Estimated by a model fitted to DFT

ML-HSE06 predicts that substitutional lutetium on the hafnium site next to a chromium interstitial defect in ferroelectric orthorhombic hafnium oxide has a binding energy of the complex for Fermi level at the host's own trapped hole's level (positive means attraction) of 0.56 eV.

ML-estimated HSE06 gives substitutional lithium on the silicon site next to substitutional sodium on the carbon site in 4H-silicon carbide (space group P6$_{3}$mc, hexagonal) a binding energy of the complex for $\mathrm{Li_{Si}}$′′ + $\mathrm{Na_{C}}$′ -> ($\mathrm{Li_{Si}}$–$\mathrm{Na_{C}}$)′′′ (positive means attraction) of 1.6 eV.